Q: What does ML-r2SCAN with hybrid band edges give for the Nb0.7Si0.3O1.71N0.43–GaN interface (remark: a learned potential made the glass; this method failed a lab check)?
A: The CBO (Nb0.7Si0.3O1.71N0.43 relative to GaN) is 0.71 eV.

Task: estimate the ML-r2SCAN with hybrid band edges result for the Al2Hf2O7–SiGe interface (remark: a learned potential made the glass; this method failed a lab check).
Answer: CBO (Al2Hf2O7 relative to SiGe) 2.17 eV

Task: estimate the ML-r2SCAN with hybrid band edges result for the La0.8Hf0.2O1.37N0.15–GaN interface (remark: a learned potential made the glass; this method failed a lab check).
Answer: CBO (La0.8Hf0.2O1.37N0.15 relative to GaN) 1.49 eV

Q: What does ML-r2SCAN with hybrid band edges give for the Y0.8P0.2O1.7–1L-WS2 interface (remark: a learned potential made the glass; this method failed a lab check)?
A: The CBO (Y0.8P0.2O1.7 relative to WS2) is 3.22 eV.

Q: What does ML-r2SCAN with hybrid band edges give for the Al0.6Hf0.4O1.7–4H-SiC interface (remark: a learned potential made the glass; this method failed a lab check)?
A: The CBO (Al0.6Hf0.4O1.7 relative to 4H-SiC) is 1.11 eV.

Task: estimate the ML-r2SCAN with hybrid band edges result for the Sn0.7Al0.3O1.85–InAs interface (remark: a learned potential made the glass; this method failed a lab check).
Answer: CBO (Sn0.7Al0.3O1.85 relative to InAs) 0.71 eV

Q: What does ML-r2SCAN with hybrid band edges give for the Ti0.8Dy0.2O1.9–3C-SiC interface (remark: a learned potential made the glass; this method failed a lab check; 4f levels left out)?
A: The CBO (Ti0.8Dy0.2O1.9 relative to 3C-SiC) is 1.04 eV.

Task: estimate the ML-r2SCAN with hybrid band edges result for the Mg0.3Sr0.7O–1L-WS2 interface (remark: a learned potential made the glass; this method failed a lab check).
Answer: CBO (Sr0.7Mg0.3O1 relative to WS2) 2.97 eV

Task: estimate the ML-r2SCAN with hybrid band edges result for amorphous In0.7Ca0.3O1.35 on GaN (remark: a learned potential made the glass; this method failed a lab check).
Answer: CBO (In0.7Ca0.3O1.35 relative to GaN) -1.13 eV

Q: What does ML-r2SCAN with hybrid band edges give for the La0.6Y0.4O1.5–4H-SiC interface (remark: a learned potential made the glass; this method failed a lab check)?
A: The CBO (La0.6Y0.4O1.5 relative to 4H-SiC) is 0.00 eV.

Task: estimate the ML-r2SCAN with hybrid band edges result for amorphous Ga1O1.29N0.14 on InP (remark: a learned potential made the glass; this method failed a lab check).
Answer: CBO (Ga1O1.29N0.14 relative to InP) 0.47 eV

Task: estimate the ML-r2SCAN with hybrid band edges result for the Si0.4Zr0.6O2–Ga2AsP interface (remark: a learned potential made the glass; this method failed a lab check).
Answer: CBO (Zr0.6Si0.4O2 relative to Ga2AsP) 1.79 eV

Task: estimate the ML-r2SCAN with hybrid band edges result for the Ca0.9Na0.1O1.05–Si interface (remark: a learned potential made the glass; this method failed a lab check).
Answer: CBO (Ca0.9Na0.1O1.05 relative to Si) 1.08 eV

Task: estimate the ML-r2SCAN with hybrid band edges result for amorphous Ba2La2O5 on InAs (remark: a learned potential made the glass; this method failed a lab check).
Answer: CBO (Ba2La2O5 relative to InAs) 2.76 eV

Q: What does ML-r2SCAN with hybrid band edges give for amorphous Zr0.9Y0.1O1.95 on 4H-SiC (remark: a learned potential made the glass; this method failed a lab check)?
A: The CBO (Zr0.9Y0.1O1.95 relative to 4H-SiC) is 0.29 eV.

Task: estimate the ML-r2SCAN with hybrid band edges result for amorphous La0.5Si0.5O1.5N0.17 on 4H-SiC (remark: a learned potential made the glass; this method failed a lab check).
Answer: CBO (La0.5Si0.5O1.5N0.17 relative to 4H-SiC) 1.63 eV

Task: estimate the ML-r2SCAN with hybrid band edges result for the Tb0.7Lu0.3O0.91N0.39–GaN interface (remark: a learned potential made the glass; this method failed a lab check; 4f levels left out).
Answer: CBO (Tb0.7Lu0.3O0.91N0.39 relative to GaN) 0.79 eV

Q: What does ML-r2SCAN with hybrid band edges give for the La0.9Ca0.1O1.24N0.14–4H-SiC interface (remark: a learned potential made the glass; this method failed a lab check)?
A: The CBO (La0.9Ca0.1O1.24N0.14 relative to 4H-SiC) is -0.18 eV.

Task: estimate the ML-r2SCAN with hybrid band edges result for the Tm0.9Sb0.1O1.6–Ge interface (remark: a learned potential made the glass; this method failed a lab check; 4f levels left out).
Answer: CBO (Tm0.9Sb0.1O1.6 relative to Ge) 2.34 eV

Task: estimate the ML-r2SCAN with hybrid band edges result for the Be0.8Ta0.2O1.11N0.12–Si interface (remark: a learned potential made the glass; this method failed a lab check).
Answer: CBO (Be0.8Ta0.2O1.11N0.12 relative to Si) 1.37 eV

Q: What does ML-r2SCAN with hybrid band edges give for the Be2Yb2O5–GaN interface (remark: a learned potential made the glass; this method failed a lab check)?
A: The CBO (Be2Yb2O5 relative to GaN) is 1.90 eV.

Q: What does ML-r2SCAN with hybrid band edges give for the Mo0.3Zr0.7O2–Si3Ge interface (remark: a learned potential made the glass; this method failed a lab check)?
A: The CBO (Zr0.7Mo0.3O2 relative to Si3Ge) is 0.61 eV.

Task: estimate the ML-r2SCAN with hybrid band edges result for amorphous Si0.7Be0.3O1.7 on GaN (remark: a learned potential made the glass; this method failed a lab check).
Answer: CBO (Si0.7Be0.3O1.7 relative to GaN) 4.10 eV

Task: estimate the ML-r2SCAN with hybrid band edges result for the Al0.6Hf0.4O1.7–InAlAs2 interface (remark: a learned potential made the glass; this method failed a lab check).
Answer: CBO (Al0.6Hf0.4O1.7 relative to InAlAs2) 2.04 eV

Q: What does ML-r2SCAN with hybrid band edges give for the Sm0.7B0.3O1.5–1L-WS2 interface (remark: a learned potential made the glass; this method failed a lab check; 4f levels left out)?
A: The CBO (Sm0.7B0.3O1.5 relative to WS2) is 3.10 eV.

Task: estimate the ML-r2SCAN with hybrid band edges result for amorphous Ta0.9La0.1O1.75N0.44 on monolayer WS2 (remark: a learned potential made the glass; this method failed a lab check).
Answer: CBO (Ta0.9La0.1O1.75N0.44 relative to WS2) 0.63 eV

Task: estimate the ML-r2SCAN with hybrid band edges result for the Sr0.7P0.3O1.15–SiGe3 interface (remark: a learned potential made the glass; this method failed a lab check).
Answer: CBO (Sr0.7P0.3O1.15 relative to SiGe3) 2.41 eV

Q: What does ML-r2SCAN with hybrid band edges give for the Si0.9Al0.1O1.95–Ge interface (remark: a learned potential made the glass; this method failed a lab check)?
A: The CBO (Si0.9Al0.1O1.95 relative to Ge) is 4.42 eV.

Q: What does ML-r2SCAN with hybrid band edges give for amorphous Zn0.7Sc0.3O1.15 on 4H-SiC (remark: a learned potential made the glass; this method failed a lab check)?
A: The CBO (Zn0.7Sc0.3O1.15 relative to 4H-SiC) is -1.10 eV.

Q: What does ML-r2SCAN with hybrid band edges give for the Sc0.9Nb0.1O1.6–GaN interface (remark: a learned potential made the glass; this method failed a lab check)?
A: The CBO (Sc0.9Nb0.1O1.6 relative to GaN) is 1.50 eV.

Task: estimate the ML-r2SCAN with hybrid band edges result for amorphous Ba0.6Zr0.4O1.4 on 4H-SiC (remark: a learned potential made the glass; this method failed a lab check).
Answer: CBO (Ba0.6Zr0.4O1.4 relative to 4H-SiC) 0.10 eV

Q: What does ML-r2SCAN with hybrid band edges give for the SiZnO3–1L-WSe2 interface (remark: a learned potential made the glass; this method failed a lab check)?
A: The CBO (SiZnO3 relative to WSe2) is 0.85 eV.